Li2SbSe3 (P-1, triclinic) by ML-r²SCAN, quasi-harmonic to first order => mean linear thermal expansion coefficient at 300 K from r2SCAN 27.7 ppm/°C
Zn2Sc3GaO8 (Pnna, orthorhombic) by ML-HSE06, on the structure from r²SCAN+U => optical dielectric constant 3.82
Li2CdSi(331) (Fm-3m, cubic) by ML-r²SCAN+D4 => work function Φ 3.44 eV
Nb4IrPd2(131) (Cmmm, orthorhombic) by ML-r²SCAN => work function Φ 4.36 eV
LaMg6Si2 (P4/mmm, tetragonal) by ML-r²SCAN => shear elastic modulus 38.0 GPa
TiSnO3 (P21/m), F on O's site by ML-r²SCAN+rVV10 with HSE06 band edges (remark: further charges may be stable) => transition level ε(0/−1) measured from the VBM 2.75 eV
bilayer LiAlAs2S6 by ML-r²SCAN+rVV10 (remark: this method failed a lab check) => separation work 0.243 J/m^2
Rb2Lu4Se7 (P21/m), neutral Se vacancy, Se-rich by ML-r²SCAN+rVV10 => defect formation enthalpy ΔHf 4.62 eV
Sr2H3Cl (P-3m1, trigonal) by ML-r²SCAN => optical dielectric constant calculated with r2SCAN 3.71
Na solute in Ru at 550 K by ML-r²SCAN => Gibbs energy of GB segregation -0.95 eV
Cr (Im-3m, cubic), single gallium impurity atom by ML-r²SCAN => ΔH_sol (elemental solute reference) -0.15 eV
TaGa3(107) (I4/mmm, tetragonal) by ML-r²SCAN => ΔE_ads(H2O) at the r²SCAN level -0.74 eV
GaPO4(10-10) [P3_121] contacted by Co2MnSi(111) [Fm-3m] by ML-r²SCAN+rVV10 with HSE06 band edges (remark: this method failed a lab check) => n-type SBH 0.86 eV
LaAlO3/LaScO3 on KTaO3(001) by an ML model of a dielectric-dependent hybrid + SOC (remark: this method failed a lab check) => valence band offset of the first layer with respect to the second layer 0.07 eV
InxAl1−xP (x = 0.875)–AlxGa1−xSb (x = 0.3125) heterointerface, strained to Zn0.25Cd0.75Se (001) by ML-HSE06 + SOC (remark: this method failed a lab check) => conduction band offset of the second layer with respect to the first layer 0.59 eV
CdBeO2(10-2) (P2_1/c, monoclinic) by ML-r²SCAN => valence band maximum below the vacuum level 5.87 eV
Si1−xGex (x = 0.25)–Si1−xSnx (x = 0.03125) heterointerface, strained to Si (001) by ML-HSE06 + SOC (remark: this method failed a lab check) => conduction band offset of the second layer with respect to the first layer -0.09 eV
Mn6Ge2MoP3 (P4/mmm, tetragonal) by ML-GGA-PBEsol => shear elastic modulus 107 GPa
InGaAs2 with an a-Sn0.6Si0.4O2 overlayer by ML-r²SCAN with hybrid band edges (remark: a learned potential made the glass; this method failed a lab check) => conduction band offset of the insulator with respect to the semiconductor 0.74 eV
a-Mg0.2In0.08Te0.72 by ML-r²SCAN (remark: a learned potential made the glass) => DC dielectric constant 22.9
CaLaAlSiO6 (C2) by ML-r²SCAN => optical dielectric constant 3.73
Si1−xGex (x = 0.53125)–Sn heterointerface, strained to Si0.75Ge0.25 (001) by ML-HSE06 + SOC (remark: this method failed a lab check) => valence band offset of the first layer with respect to the second layer -0.59 eV
C14H16O (P-1), N on O's site by ML-DD-RSH-CAM (remark: further charges may be stable) => transition level ε(0/−1) measured from the VBM 3.77 eV
(SF6)(F2) (R-3, rhombohedral) by ML-r²SCAN+rVV10 => incompressibility 9.3 GPa
TbMg2 (P6_3/mmc, hexagonal) by ML-r²SCAN => shear elastic modulus 24.9 GPa
3C-SiC(110) with an ErSi overlayer by ML-r²SCAN with HSE06 band edges (remark: this method failed a lab check; 4f levels left out) => n-type SBH 0.67 eV
Na3NbSe4 (I-43m), (110) surface by ML-r²SCAN+rVV10 => specific surface energy 0.40 J/m^2
film of Ni(111) on rock salt-type NaF(001) by ML-r²SCAN+rVV10 with HSE06 band edges => n-type SBH 4.02 eV
GaP–InxAl1−xAs (x = 0.4375) heterointerface, strained to GaAs (001) by ML-HSE06 + SOC (remark: this method failed a lab check) => conduction band offset of the second layer with respect to the first layer 0.16 eV
Ca2LaNi5(310) (I-43m, cubic) by ML-r²SCAN+rVV10 => work function Φ 2.95 eV
Y3Ta6Si3Pt3C5(101) (Pnma, orthorhombic) by ML-RPBE => DFT (RPBE) adsorption energy for O* -2.10 eV
β-CuAlO2 by ML-r²SCAN and HSE06 => low-frequency dielectric constant 8.9